A fitted model's guesses for possibly hypothetical materials.

[ML-DFT (r2SCAN)] Lu4Sn2TeO10 (P4/nmm), at 300 K: isochoric heat capacity Cv = 2.4 MJ/(m³ K)
[ML-DFT (r2SCAN)] BiMoO4Cl (P-6m2), at 300 K: isochoric heat capacity Cv = 1.9 MJ/(m³ K)
[ML-DFT (r2SCAN)] Na2Si6O13 (C2/m), at 300 K: isochoric heat capacity Cv = 2.2 MJ/(m³ K)
[ML-DFT (r2SCAN)] melilite-type La2Be2GeO7, for T = 300 K: isochoric heat capacity Cv = 2.4 MJ/(m³ K)